Within ML-r2SCAN, amorphous Ta₂O₅-Bi₂O₃-TeO₂ (molar ratio 48.7:25.2:26.1) (remark: a learned potential made the glass) is found to have a dielectric constant κ (static) of 22.7. Within ML-r2SCAN, amorphous Al₂O₃-HfO₂-SiO₂ (molar ratio 35.1:44.6:20.3) (remark: a learned potential made the glass) is found to have a dielectric constant κ (static) of 10.9. amorphous In₂O₃-Ga₂O₃-TiO₂ (molar ratio 53.4:19:27.6) was studied in ML-r2SCAN (remark: a learned potential made the glass), where its dielectric constant κ (static) equals 16.8. Within ML-r2SCAN, amorphous TeO₂-La₂O₃ (molar ratio 91.3:8.7) (remark: a learned potential made the glass) is found to have a dielectric constant κ (static) of 20.8. amorphous Hf86La10Si4 oxide was studied in ML-r2SCAN (remark: a learned potential made the glass), where its dielectric constant κ (static) equals 19.0. amorphous Zr₀.₃₆Hf₀.₃₂Si₀.₂Ta₀.₁₂O₁.₁N₀.₆₄ was studied in ML-r2SCAN (remark: a learned potential made the glass), where its dielectric constant κ (static) equals 21.1. amorphous Si₀.₅₇Ca₀.₃₈B₀.₀₅O₀.₄₈N₀.₇₅ was studied in ML-r2SCAN (remark: a learned potential made the glass), where its dielectric constant κ (static) equals 10.6. amorphous Se₇₅As₁₄Ge₆S₅ was studied in ML-r2SCAN (remark: a learned potential made the glass), where its dielectric constant κ (static) equals 8.8. amorphous Se₆₂Ga₂₅Si₁₃ was studied in ML-r2SCAN (remark: a learned potential made the glass), where its dielectric constant κ (static) equals 9.3. Within ML-r2SCAN, amorphous Al66Si27Ba7 oxide (remark: a learned potential made the glass) is found to have a dielectric constant κ (static) of 7.46. amorphous Si₀.₆₈B₀.₂Ba₀.₁₂O₀.₄₃N₀.₉ was studied in ML-r2SCAN (remark: a learned potential made the glass), where its dielectric constant κ (static) equals 8.1. amorphous WO₁.₄₄N₁.₀₄ was studied in ML-r2SCAN (remark: a learned potential made the glass), where its dielectric constant κ (static) equals 17.4. Within ML-r2SCAN, amorphous Nb37Ni31Zr19Si13 oxide (remark: a learned potential made the glass) is found to have a dielectric constant κ (static) of 16.9. amorphous Al₂O₃-ZrO₂-La₂O₃ (molar ratio 29.3:49.6:21.1) was studied in ML-r2SCAN (remark: a learned potential made the glass), where its dielectric constant κ (static) equals 18.5. Within ML-r2SCAN, amorphous HfO₂-Y₂O₃-Ta₂O₅ (molar ratio 75.8:16.1:8.1) (remark: a learned potential made the glass) is found to have a dielectric constant κ (static) of 19.6. Within ML-r2SCAN, amorphous B₂O₃-HfO₂-SiO₂ (molar ratio 23.5:45.7:30.9) (remark: a learned potential made the glass) is found to have a dielectric constant κ (static) of 7.9. amorphous ZnO-Ta₂O₅-La₂O₃ (molar ratio 64.9:18.2:16.9) was studied in ML-r2SCAN (remark: a learned potential made the glass), where its dielectric constant κ (static) equals 19.2. Within ML-r2SCAN, amorphous Te50Ti27Sc16Bi7 oxide (remark: a learned potential made the glass) is found to have a dielectric constant κ (static) of 21.7. Within ML-r2SCAN, amorphous Al₀.₆₂Si₀.₃₈O₁.₄₃N₀.₁₈ (remark: a learned potential made the glass) is found to have a dielectric constant κ (static) of 7.14. Within ML-r2SCAN, amorphous Ge41Se46Nb13 (remark: a learned potential made the glass) is found to have a dielectric constant κ (static) of 20.3. amorphous Zr56Ni24Y15Ti5 oxide was studied in ML-r2SCAN (remark: a learned potential made the glass), where its dielectric constant κ (static) equals 21.5. amorphous Si₀.₈₆Ca₀.₁₄O₀.₂₅N₁.₀₇ was studied in ML-r2SCAN (remark: a learned potential made the glass), where its dielectric constant κ (static) equals 9.2. Within ML-r2SCAN, amorphous La₂O₃-HfO₂-TiO₂ (molar ratio 31.6:47.4:21.1) (remark: a learned potential made the glass) is found to have a dielectric constant κ (static) of 22.7. amorphous SiO₂-B₂O₃-SrO-Al₂O₃ (molar ratio 62.4:13.9:22:1.7) was studied in ML-r2SCAN (remark: a learned potential made the glass), where its dielectric constant κ (static) equals 5.84. amorphous TeO₂-Lu₂O₃-La₂O₃-CaO (molar ratio 53.3:22.7:10.7:13.3) was studied in ML-r2SCAN (remark: a learned potential made the glass), where its dielectric constant κ (static) equals 15.8. Within ML-r2SCAN, amorphous Ta₂O₅-ZrO₂-HfO₂ (molar ratio 57.5:23.6:18.9) (remark: a learned potential made the glass) is found to have a dielectric constant κ (static) of 19.3. Within ML-r2SCAN, amorphous SiO₂-Al₂O₃-La₂O₃-B₂O₃ (molar ratio 77.3:11:9.2:2.5) (remark: a learned potential made the glass) is found to have a dielectric constant κ (static) of 6.98. Within ML-r2SCAN, amorphous In41Al23Hf20Se16 oxide (remark: a learned potential made the glass) is found to have a dielectric constant κ (static) of 13.9. amorphous Si55Te39Sb6 oxide was studied in ML-r2SCAN (remark: a learned potential made the glass), where its dielectric constant κ (static) equals 8.9. amorphous Sb₄₈S₃₄Ge₁₈ was studied in ML-r2SCAN (remark: a learned potential made the glass), where its dielectric constant κ (static) equals 27.2. amorphous Zn81Ga10Hf9 oxide was studied in ML-r2SCAN (remark: a learned potential made the glass), where its dielectric constant κ (static) equals 13.4. Within ML-r2SCAN, amorphous Nb₂O₅-Ta₂O₅-WO₃ (molar ratio 69.7:13.8:16.5) (remark: a learned potential made the glass) is found to have a dielectric constant κ (static) of 21.5.